These calculated values have been blurred a little, so none is exact

| crystal | space group | case | theory | remark | result |
|---|---|---|---|---|---|
| HfO2 | - | Sn interstitial [0], polar orthorhombic | approximate HSE06 | - | activation energy for migration (along [1 0 0]) 1.59 eV |
| monoclinic ZrO2 | P21/c | nearest-neighbor pair of Y at a Zr site and a N atom occupying an O site | approximate HSE06 | N_O–Y_Zr(+6) has rearranged away from the named sites; the host may rearrange around N_O–Y_Zr(+6); N_O–Y_Zr(+6) may not be converged | transition level above valence band (+6/+4) 0.32 eV |
| wurtzite GaN | - | Ge_Ga-Sn_Ga pair | approximate HSE06 | at or just beyond a band edge in HSE06 | transition level above valence band (+2/0) 3.16 eV |
| 4H-SiC | P63mc | vacancy on the Si site | approximate HSE06 | v_Si(+1) can rearrange into a lower defect; v_Si can rearrange into a lower defect; at or just beyond a band edge in HSE06 | E(+1/0) − E_VBM -0.04 eV |
| fluorite-type NiSi2 | - | P_Si + V_Si complex | approximate r2SCAN | - | rate-limiting migration barrier (in all three dimensions) 1.62 eV |
| zinc-blende GaP | - | 0 state of diffusing Mo interstitials | approximate r2SCAN | If the spin changes on the way, to 4 unpaired electrons, the barrier in r2SCAN could be as low as 1.72 eV; If the spin changes on the way, to 4 unpaired electrons, the barrier in HSE06 could be as low as 1.74 eV; If the spin changes on the way, to 2 unpaired electrons, the barrier in r2SCAN in the smaller cell could be as low as 2.10 eV | migration barrier (in all three dimensions) 1.98 eV |
| hexagonal La2O3 | P-3m1 | N_O-H_i pair | approximate HSE06 | - | stabilization energy of the pair in N_O(-1) + H_i(+1) → N_O–H_i(0) 1 eV |
| rhombohedral LaAlO3 | - | extra, interstitial H atom beside Mg replacing an Al atom | approximate HSE06 | - | neutral complex dissociation energy 5.86 eV |